Neural-network predictions (not simulated directly)

ScAl7GaB3O18 in Pnma by ML-HSE06 → optical permittivity ε_opt 3.10
Na3CuO3 in P4_2/mnm by ML-HSE06 → optical permittivity ε_opt 3.33
Rb3Ca2SbO6 in C2/m by ML-HSE06, on the structure from PBE0 → ε∞ (HSE06) 3.13
ErZrO3 in Pnma by ML-HSE06, on the structure from r²SCAN+U → optical permittivity ε_opt 5.30
Y3NbO7 in C222_1 by ML-r2SCAN → optical permittivity ε_opt 4.38
NaZnAlS3 in Cc by ML-r2SCAN → optical permittivity ε_opt 4.20
Zn2PAt in I-42d by ML-HSE06 → optical permittivity ε_opt 7.34
AgHg2GaS4 in P1 by ML-HSE06 → optical permittivity ε_opt 6.69
BaCoWO6 in P312 by ML-HSE06 → optical permittivity ε_opt 4.57
Sr2MgAs2 in Cmc2_1 by ML-HSE06 → optical permittivity ε_opt 7.32
LiNi(WO4)F in P-1 by ML-r²SCAN+U and HSE06 → optical permittivity ε_opt 3.68
NaLuGeO4 in Pnma by ML-r2SCAN → optical permittivity ε_opt 3.11
Ca4MgS5 in I4/m by ML-r2SCAN → optical permittivity ε_opt 4.73
K2MgH4 in I4/mmm by ML-r2SCAN → optical permittivity ε_opt 2.93
K2YHoBr8 in Pbcn by ML-HSE06 → optical permittivity ε_opt 2.98
BaZn(CO3)F2 in P6_3/m by ML-r2SCAN → optical permittivity ε_opt 2.78